Output of a DFT surrogate for real and hypothetical materials (not simulated directly).

alpha-NaCoPO4 was studied in ML-r²SCAN+U, where its shear modulus equals 48.8 GPa.